Estimated by a model fitted to DFT

According to surrogate hybrid DFT (HSE06), a Li-for-Ga substitution adjacent to a Mo-for-Ga substitution (Li_Ga–Mo_Ga) in CuAu-type GaInAs2 (ordered arrangement of the alloy atoms) has an E_bind (neutral defects, positive means attraction) of 0.92 eV.
According to surrogate hybrid DFT (HSE06), a Ba-for-Y substitution adjacent to a native O interstitial (Ba_Y–O_i) in cubic yttria [Ia-3] has an E_bind ((Ba_Y–O_i)^{-1} from Ba_Y^{-1} + O_i^{0}, positive means attraction) of 0.43 eV.